Estimated by a model fitted to DFT

Ta5Si3(211) [I4/mcm] covered by Cu(100) [Fm-3m] was studied in ML-r2SCAN+rVV10, where its interface separation energy equals 3.64 J m⁻².
Within ML-r2SCAN+rVV10, Cu2SnS3(010) [Cc] covered by BaZnOS(110) [Cmcm] is found to have an interface separation energy of 1.02 J m⁻².
Within ML-r2SCAN+rVV10, Ge2Sb2Te5(0001) [P-3m1] covered by GeO2(10-10) [P3121] is found to have an interface separation energy of 0.74 J m⁻².
GeAsSe(001) [Pnna] covered by Bi2Ru2O7(100) [Fd-3m] was studied in ML-r2SCAN+rVV10 (remark: this method failed a lab check: work of separation), where its interface separation energy equals 0.62 J m⁻².
Within ML-r2SCAN+rVV10, CuInSe2(110) [I-42d] covered by Fe(110) [Im-3m] (remark: this method failed a lab check: work of separation) is found to have an interface separation energy of 1.86 J m⁻².
MoP(10-10) [P-6m2] covered by Ta2C(01-11) [P-3m1] was studied in ML-r2SCAN+rVV10, where its interface separation energy equals 3.38 J m⁻².
CdSe(11-20) [P63mc] covered by SrZnF4(112) [I41/a] was studied in ML-r2SCAN+rVV10, where its interface separation energy equals 0.68 J m⁻².
Within ML-r2SCAN+rVV10, Cu(001) on KMgF3(110) (cubic perovskite structure) (remark: this method failed a lab check: a work of adhesion's change between two substrates) is found to have a work of interfacial separation per unit area of 0.53 J m⁻².
ZnSnSb2(110) [I-42d] covered by ScPtSb(110) [F-43m] was studied in ML-r2SCAN+rVV10, where its interface separation energy equals 1.78 J m⁻².
Pm-3m MgAu(110) on P-4m2 CdZnTe2(001) [zincblende (100)] was studied in ML-r2SCAN+rVV10 (remark: this method failed a lab check: work of separation), where its interface separation energy equals 0.8 J m⁻².
Within ML-r2SCAN+rVV10, Ca3Ti2O7(110) [Cmc21] covered by AlGaN2(100) [Pmc21] [wurtzite (11-20)] is found to have an interface separation energy of 2.59 J m⁻².
the Ir(001)/Co-ended CoSi(111) (FeSi type) interface was studied in ML-r2SCAN+rVV10 (remark: this method has passed no lab check, and failed one on pairs that react), where its work of interfacial separation per unit area equals 4.79 J m⁻².
Within ML-r2SCAN+rVV10, KAuO2(010) [Pmmm] covered by SiSe2(110) [Ibam] is found to have an interface separation energy of 0.25 J m⁻².
Within ML-r2SCAN+rVV10, Sr2NI(10-14) [R-3m] covered by CuSe2(010) [Pnnm] (remark: this method failed a lab check: work of separation) is found to have an interface separation energy of 0.87 J m⁻².
Cs2HgO2(110) [I4/mmm] covered by KLaO2(0001) [R-3m] was studied in ML-r2SCAN+rVV10, where its interface separation energy equals 0.35 J m⁻².
WC(10-10) [P-6m2] covered by NbAs2(001) [C2/m] was studied in ML-r2SCAN+rVV10, where its interface separation energy equals 3.48 J m⁻².